Estimated by a model fitted to DFT

Calculations on tellurium on the arsenic site beside silicon replacing a gallium atom in zinc-blende GaAs (F-43m) with ML-HSE06 yield a charge-neutral pair binding energy of -0.25 eV. With ML-HSE06, we obtain for a nearest-neighbor pair of a Li_i interstitial and substitutional P on the Si sublattice in 4H-SiC (P63mc) a pair binding energy for a Fermi level at the valence band's top of -0.43 eV. Calculations on the nearest-neighbour pair of one Al atom in place of a host Zn atom and substitutional N on the O site in wurtzite ZnO with surrogate HSE06 yield a charge-conserving binding energy for Al_Zn(+1) + N_O(0) → Al_Zn–N_O(+1) of 0.03 eV. Calculations on C on B's site next to Mg on B's site in bulk hexagonal BN with ML-HSE06 yield a neutral-state association energy of 3.73 eV. Calculations on the nearest-neighbour configuration of interstitial Li and the N monovacancy in wurtzite GaN with ML-HSE06 yield an energy lowering upon pairing, v_N(+1) + Li_i(+1) → v_N–Li_i(+2) of -0.19 eV. With estimated HSE06, we obtain for Al at a site normally held by In with a single Y atom replacing In as its nearest neighbour in bixbyite In2O3 a pair binding energy (Al_In(0) + Y_In(0) → Al_In–Y_In(0)) of 0.05 eV. With ML-predicted HSE06, we obtain for substitutional B on the Hf sublattice next to In substituting for Hf in monoclinic HfO2 a binding energy (positive if they attract) (B_Hf(+1) + In_Hf(-1) → B_Hf–In_Hf(0)) of 1.26 eV. Calculations on the Ga_Si-Be_i complex in SiGe, ordered as zinc blende (the real alloy is random) with estimated HSE06 yield a binding energy for Ga_Si(-1) + Be_i(+2) → Ga_Si–Be_i(+1) of 0.89 eV. Calculations on Al on the Ge sublattice adjacent to a single Zn atom replacing Ge in quartz-type GeO2 with ML-predicted HSE06 yield a binding energy in the neutral charge state of 1.07 eV. Calculations on a single Mg atom replacing La paired with Fe at an interstitial site at nearest-neighbour distance in hexagonal La2O3 with estimated HSE06 yield a binding energy of the complex formed via Mg_La(-1) + Fe_i(-2) → Mg_La–Fe_i(-3) of 0.29 eV. Calculations on one Si atom in an interstitial position and one K atom in an interstitial position side by side in silicon with ML-estimated HSE06 yield a binding energy (positive if they attract) (K_i(+1) + Si_i(-1) → K_i–Si_i(0)) of 1.05 eV. Calculations on the Nb_Ca-Zr_Ca pair in CaF2 (Fm-3m) with ML-predicted HSE06 yield an equilibrium binding energy at the conduction band's bottom of 0.72 eV. With estimated HSE06, we obtain for a vacant O site in the first coordination shell of the Fe_i defect in tetragonal SrTiO3 a binding energy (positive if they attract) (v_O(+2) + Fe_i(+3) → v_O–Fe_i(+5)) of -0.02 eV. With ML-HSE06, we obtain for one Ba atom in place of a host Zr atom in the first coordination shell of Mg occupying one Zr site in monoclinic ZrO2 a stabilization energy of the pair in Ba_Zr(-2) + Mg_Zr(-2) → Ba_Zr–Mg_Zr(-4) of -0.26 eV. Calculations on interstitial H beside an In atom occupying a Hf site in HfSiO4 (I41/amd) with ML-estimated HSE06 yield a complex binding energy for total charge +1 of 0.29 eV. Calculations on an extra, interstitial Li atom beside Bi replacing a C atom in diamond with estimated HSE06 yield a neutral binding energy of 3.59 eV. With ML-predicted HSE06, we obtain for the O vacancy and Lu on the Zr sublattice on neighbouring sites in HfZrO4 (Pc) (an ordered alloy) a binding energy associated with Lu_Zr(-1) + v_O(-2) → Lu_Zr–v_O(-3) of -0.21 eV. Calculations on the Cu_i-F_i complex in diamond-cubic Ge with surrogate HSE06 yield a binding energy (positive if they attract) (Cu_i(+1) + F_i(-1) → Cu_i–F_i(0)) of 0.46 eV. Calculations on S at a site normally held by O adjacent to Sc at a site normally held by Al in α-Al2O3 (R-3c) with ML-estimated HSE06 yield a binding energy of the neutral pair of 0.14 eV. With ML-HSE06, we obtain for Ni at an interstitial site in the first coordination shell of an extra Fe atom between lattice sites in 2H-MoS2 a binding energy (attraction positive) for Fe_i(0) + Ni_i(0) → Fe_i–Ni_i(0) of 0.19 eV. Calculations on substitutional As on the N sublattice beside As on the N site in wurtzite AlN with surrogate HSE06 yield a binding energy (positive if they attract) (As_N(+1) + As_N(+1) → As_N–As_N(+2)) of 1.31 eV. Calculations on Fe at a site normally held by Mg paired with Ca on the Mg sublattice at nearest-neighbour distance in MgO (Fm-3m) with estimated HSE06 yield a charge-conserving binding energy for Ca_Mg(0) + Fe_Mg(0) → Ca_Mg–Fe_Mg(0) of 0.1 eV. With estimated HSE06, we obtain for a nearest-neighbor pair of a Cr_i interstitial and Ge on the Sn site in tetragonal rutile SnO2 a binding energy (positive if they attract) (between neutral defects) of 0.38 eV. Calculations on an Ag_Y substitution paired with a carbon atom occupying an oxygen site in cubic Y2O3 (Ia-3) with estimated HSE06 yield a neutral binding energy of 5.85 eV.